formula & symmetry & method & result \\
\hline
Ca4PbGe2Te6 & C2 & ML-r²SCAN+rVV10 shifted to the HSE06 gap & index of refraction at 589 nm 3.90 \\
Na$_{2}$UO$_{4}$ & I4/mmm & ML-r2SCAN meta-GGA & electron polaron coupling constant α 12.9 \\
Ni$_{3}$Pt$_{2}$In$_{8}$ & Cmmm & ML-r2SCAN meta-GGA & reflectance at 550 nm 50.0 % \\
Ga$_{4}$SiSn$_{6}$O$_{14}$ & P2$_{1}$/c & ML-r²SCAN with spin–orbit coupling & conduction-electron spin splitting 0.0 meV \\
ZnCd$_{2}$Si$_{3}$SbAs$_{2}$P$_{3}$ & Cc & ML-r2SCAN meta-GGA & crystal density 4.51 g cm⁻³ \\
ZnInPd$_{14}$ & P3m1 & ML-r2SCAN meta-GGA & density of states at the Fermi level 1.18 per eV per atom \\
film of monoclinic titanium trisulfide (10-1) on hexagonal lithium phosphide (0001) & - & ML-r²SCAN+rVV10 & interfacial dipole shift 1.98 eV \\
Ca$_{6}$LaIn$_{9}$Ag$_{2}$O$_{24}$ & P1 & ML-r²SCAN shifted to the HSE06 gap & α at 589 nm (direct transitions only) 3.7 per μm \\